Machine-learning estimates, not calculations

trigonal NiTe2(0001) on orthorhombic CuTe(001) by ML-predicted r²SCAN+rVV10 -> work of interfacial separation 0.4 J/m2
P4/mbm Hf3Ge2(111) on P4/mmm FeNi(001) by ML-predicted r²SCAN+rVV10 -> work of interfacial separation 3.6 J/m2
CsCl-type YbIn(110) on cubic CeO2(110) by ML-predicted r²SCAN+rVV10 (remark: this method failed a lab check: work of separation) -> work of interfacial separation 2.2 J/m2
fcc Ag(110) on cubic Ca3SnO(110) by ML-predicted r²SCAN+rVV10 (remark: this method failed a lab check: work of separation) -> work of interfacial separation 1.6 J/m2
α-Ti3SiC2(0001) on ferroelectric orthorhombic ZrO2(100) by ML-predicted r²SCAN+rVV10 (remark: this method failed a lab check: work of separation) -> work of interfacial separation 3.2 J/m2
Cmcm ScGe(010) on F-43m AlP(100) by ML-predicted r²SCAN+rVV10 (remark: this method failed a lab check: work of separation) -> work of interfacial separation 1.9 J/m2
rhombohedral CdCl2(0001) on InSe(0001) [P6_3/mmc] by ML-predicted r²SCAN+rVV10 -> work of interfacial separation 0.2 J/m2
orthorhombic SiSe2(110) on orthorhombic Sr2In2O5(100) by ML-predicted r²SCAN+rVV10 -> work of interfacial separation 0.5 J/m2
cubic FeNi3(110) on cubic Rb2PbCl6(110) by ML-predicted r²SCAN+rVV10 (remark: this method failed a lab check: work of separation) -> work of interfacial separation 1.7 J/m2
C15 ZrW2(100) on orthorhombic ScSi(010) by ML-predicted r²SCAN+rVV10 -> work of interfacial separation 3.8 J/m2
orthorhombic Ag3Sn(001) on bcc Cr(100) by ML-predicted r²SCAN+rVV10 -> work of interfacial separation 2.5 J/m2
fcc Cu(111) on hexagonal LaGa2(0001) by ML-predicted r²SCAN+rVV10 -> work of interfacial separation 2.9 J/m2
P4/mmm FeNi(001) on Fm-3m K2PdCl6(111) by ML-predicted r²SCAN+rVV10 (remark: this method failed a lab check: work of separation) -> work of interfacial separation 1.7 J/m2
fcc Al(111) on monoclinic TaSe3(001) by ML-predicted r²SCAN+rVV10 -> work of interfacial separation 0.8 J/m2
P-4m2 AlInP2(100) [zincblende (110)] on Fm-3m PbTe(110) by ML-predicted r²SCAN+rVV10 -> work of interfacial separation 0.5 J/m2
rhombohedral GeSb2Te4(0001) on monoclinic Cu2SiS3(010) by ML-predicted r²SCAN+rVV10 -> work of interfacial separation 0.3 J/m2
rhombohedral Ni3C(11-23) on hexagonal Be(10-10) by ML-predicted r²SCAN+rVV10 -> work of interfacial separation 4.2 J/m2
rhombohedral Ba2BiSbO6(11-20) on cubic Cs2SnCl6(110) by ML-predicted r²SCAN+rVV10 -> work of interfacial separation 0.2 J/m2
Zn(0001)/rock salt-type BaO(110) by ML-predicted r²SCAN+rVV10 (remark: this method failed a lab check: a work of adhesion's change between two substrates) -> work of separation (WoS) 1.1 J/m2
orthorhombic ScSi(010) on orthorhombic V6Si5(011) by ML-predicted r²SCAN+rVV10 -> work of interfacial separation 2.8 J/m2
Pnma Sn2S3(001) on P21/c XeF3(10-1) by ML-predicted r²SCAN+rVV10 -> work of interfacial separation 0.2 J/m2
AlB2-type YSi2(10-11) on hexagonal ZrNi3(10-10) by ML-predicted r²SCAN+rVV10 -> work of interfacial separation 3.5 J/m2
fcc Cu(111) on orthorhombic SrCaGe(100) by ML-predicted r²SCAN+rVV10 (remark: this method failed a lab check: work of separation) -> work of interfacial separation 1.2 J/m2
Td-TaIrTe4(001) on trigonal Sb2Te(0001) by ML-predicted r²SCAN+rVV10 -> work of interfacial separation 0.3 J/m2
Fddd TiGe2(001) on R-3c GaF3(0001) by ML-predicted r²SCAN+rVV10 (remark: this method failed a lab check: work of separation) -> work of interfacial separation 1.6 J/m2
tetragonal Cs2HgO2(001) on tetragonal K2MgH4(001) by ML-predicted r²SCAN+rVV10 -> work of interfacial separation 0.2 J/m2
bcc Li(110) on tetragonal Nb21S8(110) by ML-predicted r²SCAN+rVV10 -> work of interfacial separation 2 J/m2
Pm-3m RuAl(100) on Fm-3m GeTe(110) by ML-predicted r²SCAN+rVV10 (remark: this method failed a lab check: work of separation) -> work of interfacial separation 3.7 J/m2
perovskite YScO3(001) on orthorhombic perovskite NaMgF3(001) by ML-predicted r²SCAN+rVV10 -> work of interfacial separation 2 J/m2
Pnma NiSi(111) on Fm-3m DyH2(110) by ML-predicted r²SCAN+rVV10 -> work of interfacial separation 2.5 J/m2
L12 ScRh3(100) on fcc Co(100) by ML-predicted r²SCAN+rVV10 -> work of interfacial separation 4.5 J/m2
orthorhombic V2B3(111) on orthorhombic Ag3Sn(021) by ML-predicted r²SCAN+rVV10 -> work of interfacial separation 2.1 J/m2